According to ML-r²SCAN+rVV10, Cd2Au2S3 in F222, orthorhombic has a m_e* of 0.30 mₑ.

At the ML-r²SCAN+rVV10 level, NaBO2 in C2/c shows a m_e* of 0.55 mₑ.

According to ML-r²SCAN+U, ZnNiO3 in Cm, monoclinic has a m_e* of 1.58 mₑ.

According to ML-r²SCAN+U, Sr2InNbO6 in Ima2, orthorhombic has a m_e* of 1.66 mₑ.